Calculated results with some random noise added

[approximate HSE06] silicon, complex of zinc at a silicon site and interstitial sodium: binding energy associated with Zn_Si(-1) + Na_i(+1) → Zn_Si–Na_i(0) = 0.74 eV